# ML estimates for known or invented materials (not simulated directly)

Formula, Space group, System, Functional, Result
orthorhombic InAl4Sb5, "Imm2, orthorhombic", -, ML-r²SCAN+rVV10 and r²SCAN, effective e33 along the optimum direction 0.1 C/m²
monoclinic KLiH2OsCl9, "C2/m, monoclinic", -, ML-r²SCAN+rVV10 shifted to the HSE06 gap, η_max of an ideal 0.5 μm thick solar cell (direct transitions only) 18 %
tetragonal EuHI, "P4/nmm, tetragonal", -, ML-r2SCAN, estimated ∂Eg/∂(ln V) 2.6 eV
orthorhombic Pd3IrGa5, "Immm, orthorhombic", -, ML-r2SCAN, longitudinal wave velocity 4.5 km s⁻¹
GdAgO3, Pbcm, at 300 K, ML-r²SCAN+U, tunnelling contribution as a percentage of thermal conductivity 3
rhombohedral Rb3La3HfTe8, "R-3m, rhombohedral", -, ML-r²SCAN+rVV10, electron effective mass along c 1.2 m_e
In0.0625Al0.5625Ga0.375As0.9375P0.0625/In0.5625Al0.4375P on In0.375Al0.625As(001), -, -, ML-HSE06 with spin–orbit coupling, estimated energy gap of In0.5625Al0.4375P 2.0 eV
monoclinic Y3Pt2Ge4, "C2/m, monoclinic", -, ML-r2SCAN, imaginary part of the interband dielectric function at 2 eV 16